{"compound": "TcNaO₄", "space_group": "P2₁/c", "system": "Tc interstitial", "method": "ML-hybrid DFT (HSE06)", "remark": "further charges may be stable", "(+/0) defect level above the top of the valence band [eV]": 3.49}
{"compound": "AlTm₃O₆", "space_group": "R3̄", "system": "O interstitial", "method": "ML-r2SCAN with HSE06 band edges", "remark": "further charges may be stable; 4f levels left out", "(+/0) defect level above the top of the valence band [eV]": 0.80}
{"compound": "GeO₂", "space_group": "P2₁/c", "system": "missing Ge atom", "method": "ML-r2SCAN with HSE06 band edges", "remark": "further charges may be stable", "(+/0) defect level above the top of the valence band [eV]": 1.33}
{"compound": "BeSe", "space_group": "P3m1", "system": "substitutional Al on the Se site", "method": "ML-r2SCAN with HSE06 band edges", "remark": "further charges may be stable", "(+/0) defect level above the top of the valence band [eV]": 1.81}
{"compound": "TiSrF₆", "space_group": "P4₂/mcm", "system": "Ti interstitial", "method": "ML-DD-RSH-CAM", "remark": "further charges may be stable", "(+/0) defect level above the top of the valence band [eV]": 8.18}
{"compound": "SrBa₂TeO₆", "space_group": "R3̄", "system": "substitutional Mn on the Sr site", "method": "ML-hybrid DFT (HSE06)", "remark": "further charges may be stable", "(+/0) defect level above the top of the valence band [eV]": 1.94}
{"compound": "CaBa₂GeO₅", "space_group": "P2₁/c", "system": "missing O atom", "method": "ML-DD-RSH-CAM", "remark": "further charges may be stable", "(+/0) defect level above the top of the valence band [eV]": 4.98}
{"compound": "SnSr₂O₄", "space_group": "I4/mmm", "system": "substitutional Li on the Sr site", "method": "ML-DD-RSH-CAM", "remark": "further charges may be stable", "(+/0) defect level above the top of the valence band [eV]": 1.77}
{"compound": "Al₇InO₁₂", "space_group": "P1̄", "system": "substitutional Mg on the Al site", "method": "ML-hybrid DFT (HSE06)", "remark": "further charges may be stable", "(+/0) defect level above the top of the valence band [eV]": 0.08}
{"compound": "Al₂SrS₄", "space_group": "Fddd", "system": "substitutional Ni on the Al site", "method": "ML-r2SCAN with HSE06 band edges", "remark": "further charges may be stable", "(+/0) defect level above the top of the valence band [eV]": 0.67}
{"compound": "paralaurionite (PbOHCl)", "system": "substitutional N on the O site", "method": "ML-DD-RSH-CAM", "remark": "further charges may be stable", "(+/0) defect level above the top of the valence band [eV]": 1.66}
{"compound": "MgSr5Te6", "space_group": "Pbca", "system": "Te vacancy", "method": "ML-r2SCAN+rVV10 with HSE06 band edges", "remark": "further charges may be stable", "(+/0) defect level above the top of the valence band [eV]": 1.88}